A fitted model's guesses for possibly hypothetical materials

[an ML model of a dielectric-dependent hybrid + SOC] β-Al₁.₂₅In₀.₂₅Ga₀.₅O₃/β-Al₁.₅In₀.₂₅Ga₀.₂₅O₃ heterojunction, coherently strained to (2̄01)-oriented β-Al₀.₂₅Ga₁.₇₅O₃ (remark: this method failed a lab check): conduction band offset ΔE_c (positive if lower in β-Al₁.₂₅In₀.₂₅Ga₀.₅O₃) = 0.24 eV